# Properties predicted by machine learning for real and hypothetical materials

When rhombohedral K$_2$SiTe$_3$O$_{12}$ (R$\bar{3}$m) is calculated with ML-r²SCAN, the VB1–VB2 splitting is 0.010 eV.

When trigonal AgAl(SO$_4$)$_2$ (P$\bar{3}$) is calculated with ML-r²SCAN, the VB1–VB2 splitting is 0.005 eV.